Machine-learning estimates, not calculations

Q: What does ML-estimated HSE06 give for C on W's site next to Mo on W's site in tungstenite (WS2) [P63/mmc] (remark: shallow levels aren't counted)?
A: The position of the 0/-1 level above the VBM is 0.43 eV.

Task: estimate the surrogate r2SCAN result for N atom at an interstitial site [-3] in zinc-blende AlAs.
Answer: migration barrier 1.56 eV

Task: estimate the ML-HSE06 result for Lu on Sn's site next to interstitial H in rutile SnO2 [P42/mnm].
Answer: energy lowering upon pairing, Lu_Sn(-1) + H_i(+1) → Lu_Sn–H_i(0) 0.76 eV

Q: What does surrogate r2SCAN give for Mn_i with charge +2 in GaP [F-43m] (zinc-blende)?
A: The long-range migration barrier is 0.9 eV.

Task: estimate the ML-HSE06 result for a complex of a Ta_Ga substitution and a Zn_Ga substitution in β-Ga2O3.
Answer: binding energy associated with Ta_Ga(+1) + Zn_Ga(-1) → Ta_Ga–Zn_Ga(0) 0.56 eV

Task: estimate the surrogate HSE06 result for Na at a Hf site next to Sb in place of one Zr atom in Hf0.5Zr0.5O2 in hafnia's polar orthorhombic form, with Hf and Zr in alternate (001) planes.
Answer: energy gain upon Na_Hf(+1) + Sb_Zr(+1) → Na_Hf–Sb_Zr(+2) 0.2 eV

Q: What does ML-predicted HSE06 give for the first-neighbour pair formed by substitutional F on the Si site and Be substituting for C in 4H-SiC (remark: shallow levels aren't counted)?
A: The transition level above valence band (+1/0) is 1.21 eV.

Q: What does ML-predicted HSE06 give for Ga substituting for Cd next to Ti replacing a Cd atom in zinc-blende CdTe (remark: shallow levels aren't counted)?
A: The +3/+2 level relative to the VBM is 0.56 eV.

Task: estimate the estimated HSE06 result for the nearest-neighbour configuration of Sn at a site normally held by Si and substitutional Sn on the Si site in α-quartz SiO2.
Answer: energy gain upon Sn_Si(-1) + Sn_Si(-1) → Sn_Si–Sn_Si(-2) -0.32 eV

Q: What does surrogate HSE06 give for a complex of In occupying one Zr site and W occupying one Zr site at nearest-neighbour separation in monoclinic ZrO2?
A: The pair binding energy at total charge 0 is 0.35 eV.

Task: estimate the estimated HSE06 result for the interstitial Ga atom in charge state -1 in ZnTe (zinc-blende).
Answer: migration barrier 0.9 eV

Q: What does surrogate HSE06 give for strontium migration by the vacancy mechanism in BAs [F-43m] (zinc-blende, on B's site, paired with a vacancy of B, charge +2)?
A: The energy barrier for diffusion (excluding formation) is 3.74 eV.

Q: What does ML-estimated r2SCAN give for Ag_Si–V_Si pair carrying total charge -1 in Si [Fd-3m] (diamond-cubic)?
A: The kinetic barrier to long-range diffusion is 1.67 eV.

Q: What does ML-estimated HSE06 give for N occupying one O site adjacent to a single Zn atom replacing Hf in hafnon, HfSiO4?
A: The binding energy associated with N_O(+1) + Zn_Hf(-2) → N_O–Zn_Hf(-1) is 1.58 eV.

Task: estimate the ML-HSE06 result for a nearest-neighbor pair of a F_i interstitial and a C interstitial in C [Fd-3m].
Answer: binding energy evaluated at the conduction band's bottom 0.66 eV

Q: What does surrogate HSE06 give for Ag on Hf's site next to interstitial Cu in monoclinic HfO2 [P21/c]?
A: The pair binding energy (Ag_Hf(-1) + Cu_i(+2) → Ag_Hf–Cu_i(+1)) is 1.29 eV.

Task: estimate the surrogate HSE06 result for sodium on the zinc site paired with interstitial cobalt in wurtzite ZnO.
Answer: neutral complex dissociation energy 3.3 eV

Q: What does surrogate HSE06 give for the nearest-neighbour pair of substitutional Ga on the Ge site and F substituting for Ge in diamond-cubic Ge [Fd-3m] (remark: shallow levels aren't counted)?
A: The +1/0 ionization level above the VBM is 0.39 eV.

Task: estimate the estimated HSE06 result for a nearest-neighbor pair of Zr on the Ga site and a Fe atom occupying a Ga site in wurtzite GaN (remark: shallow levels aren't counted).
Answer: transition level above valence band (+1/0) 2.13 eV

Task: estimate the surrogate HSE06 result for the +3 state of the N_O–V_O complex in BeO [P63mc] (wurtzite).
Answer: long-range migration barrier 2.52 eV

Q: What does ML-predicted HSE06 give for one Li atom in an interstitial position paired with an extra Li atom between lattice sites at nearest-neighbour distance in zinc-blende SiGe [F-43m] (an ordered alloy) (remark: shallow levels aren't counted)?
A: The distance of the +2/0 level below the conduction band is 0.17 eV.

Task: estimate the surrogate HSE06 result for Cu at an interstitial site adjacent to O substituting for S in sphalerite (ZnS).
Answer: binding energy (positive if they attract) (O_S(0) + Cu_i(+1) → O_S–Cu_i(+1)) 0.37 eV

Q: What does estimated HSE06 give for a complex of Mg on the B site and a Sr_B substitution in BN [F-43m] (remark: shallow levels aren't counted)?
A: The thermodynamic charge transition level (-1/-2) from the valence band is 2.9 eV.

Task: estimate the ML-predicted HSE06 result for Li on Ga's site next to interstitial N in cubic GaAs.
Answer: binding energy of the complex formed via Li_Ga(0) + N_i(+1) → Li_Ga–N_i(+1) 1.28 eV